1. BaNb2Rh2Cl4O6 [P3]: ML-r2SCAN meta-GGA bulk modulus 43.8 GPa
2. potassium tantalum oxide (K2Ta4O11) [P2_1/m, #11]: ML-r2SCAN meta-GGA bulk modulus 122 GPa
3. La2Os2Au [Immm]: ML-r2SCAN meta-GGA bulk modulus 111 GPa
4. barium nickel platinum nitride (Ba8Ni2PtN8) [C2/m, #12]: ML-r2SCAN meta-GGA bulk modulus 57 GPa
5. Ba6CaMn2W3O18 [P-3m1]: ML-r²SCAN+U bulk modulus 118 GPa
6. AgIr2In4 [P4/mmm]: ML-r2SCAN meta-GGA bulk modulus 117 GPa
7. Mn4FeAl [C2/m]: ML-GGA-PBEsol bulk modulus 212 GPa
8. La2Sn3Ge2BiRh2 [P-4m2, #115]: ML-r2SCAN meta-GGA bulk modulus 82 GPa